Formula, Symmetry, System, Functional, Result
Ag4CrPd5, #12, "neutral Cr vacancy (V_Cr), Cr-rich", ML-DFT-r2SCAN, defect formation energy 1.30 eV
SrMgPd, C2/c, -, ML-DFT-r2SCAN, plasma frequency 3.69 eV